Machine-learning estimates, not calculations

formula, method, remark, work of separation [J/m²]
AgMg (110)–C49-structured HfSi₂ (111) interface, surrogate r2SCAN+rVV10, "this method has passed no lab check, and failed one on pairs that react", 1.99
orthorhombic Pd₇Se₄ (010)/rhombohedral MgAl₂Se₄ (0001), surrogate r2SCAN+rVV10, this method failed a lab check: work of separation, 0.57
β-Mo₂N (001)/cubic RbAu (110), surrogate r2SCAN+rVV10, this method failed a lab check: work of separation, 1.22
β-W (100)/B2 VTc (111), surrogate r2SCAN+rVV10, -, 5.98
I4/mcm W5Si3(110) on Fm-3m K2PdCl6(110), surrogate r2SCAN+rVV10, this method failed a lab check: work of separation, 1.62
orthorhombic LaRh (010)/orthorhombic Ir₂Si (100), surrogate r2SCAN+rVV10, -, 3.22
TaN (11-20) [P-6m2]/rhombohedral RbErO₂ (0001), surrogate r2SCAN+rVV10, this method failed a lab check: work of separation, 0.41
cubic TaC (100)/cubic PtSn₂ (111), surrogate r2SCAN+rVV10, -, 1.08